These calculated values have been blurred a little, so none is exact.

For S diffusing interstitially in Al₂O₃ (alumina) (C2/m, θ-phase, charge state 0), approximate r²SCAN gives the three-dimensional diffusion barrier (upper limit) as 3.2 eV.
When H diffusing interstitially in HfO₂ (hafnium oxide) (P2₁/c, monoclinic, charge state -1) (remark: The r2SCAN search in the smaller supercell gave a path whose top lies 0.5 eV above this path's highest saddle in that same cell) is treated with approximate r²SCAN, the three-dimensional diffusion barrier (upper limit) is 2.50 eV.
Approximate r²SCAN predicts the three-dimensional diffusion barrier (upper limit) for Fe diffusing interstitially in InGaZnO₄ (IGZO) (P2/m, ordered crystalline, charge state +2, unpaired electrons: 4) to be about 3.53 eV.
Result for vanadium diffusing interstitially in HfO₂ (hafnium oxide) (Pca2₁, polar orthorhombic, charge state +5), approximate r²SCAN level, three-dimensional diffusion barrier (upper limit): 2.7 eV.
The approximate r²SCAN upper bound to the energy barrier for 2D migration in the (1 0 0) plane for Zr-vacancy-assisted migration of Zr-site Y in ZrO₂ (zirconia) (P2₁/c, monoclinic, charge state -5) (remark: The guest and the vacancy have formal charges of one sign, so they may repel, and be kept together only by the definition) is 3.17 eV.
Within approximate r²SCAN, the three-dimensional diffusion barrier (upper limit) for Ge-vacancy-assisted migration of Ge-site Ta in GeO₂ (germanium dioxide) (P4₂/mnm, rutile, charge state -3) comes to about 4.71 eV.
